Predictions of a model fitted to DFT for materials that may not exist.

RbScSnO4 (space group C2/m) was studied in ML-HSE06, where its energy of formation equals -2.36 eV/atom. tetragonal ordered Ca₂.₅Ba₀.₅O (space group I4/mcm, #140) was studied in ML-r2SCAN, where its energy of formation equals -1.46 eV/atom. Within ML-r2SCAN, orthorhombic YTc₃Si₂ (space group Cmcm, #63) is found to have an energy of formation of -0.58 eV/atom. Within ML-r²SCAN+rVV10, trigonal KLa₂Se₃ (space group P3̄m1, #164) is found to have an energy of formation of -2.15 eV/atom. Within ML-r2SCAN, monoclinic La₄IrPd₂ (space group C2/m, #12) is found to have an energy of formation of -0.72 eV/atom. Within ML-r2SCAN, monoclinic Ag₃Ge₂ (space group P2/m, #10) is found to have an energy of formation of 0.17 eV/atom. Within ML-r²SCAN+rVV10, triclinic LuNbO₄ (space group P1, #1) is found to have an energy of formation of -3.47 eV/atom. Within ML-r²SCAN+rVV10, trigonal Ba₃Pb₆Te₂S₇ (space group P3̄1m, #162) is found to have an energy of formation of -1.21 eV/atom. cubic FeLu₃O₆ (space group Ia3̄, #206) was studied in ML-r²SCAN+U, where its energy of formation equals -3.35 eV/atom. Zr4Ga5Bi (space group P4/mmm) was studied in ML-r2SCAN, where its energy of formation equals -0.47 eV/atom. Within ML-r²SCAN+rVV10, orthorhombic Sr₂YScS₅ (space group Cmc2₁, #36) is found to have an energy of formation of -2.41 eV/atom. Sr5Si2 (space group C2/c) was studied in ML-r²SCAN+rVV10, where its energy of formation equals -0.35 eV/atom. Within ML-r2SCAN, orthorhombic NaBa₂GaSe₄ (space group Pnma, #62) is found to have an energy of formation of -1.71 eV/atom. SrCaSi2Ge2Pt8 (space group Pmmm) was studied in ML-r2SCAN, where its energy of formation equals -0.82 eV/atom. Within ML-r²SCAN+rVV10, monoclinic V₃Te₉Ru₂C (space group P2₁/m, #11) is found to have an energy of formation of -0.31 eV/atom. Within ML-r²SCAN+rVV10, Sr2Mg12Pd7 (space group P-6) is found to have an energy of formation of -0.50 eV/atom.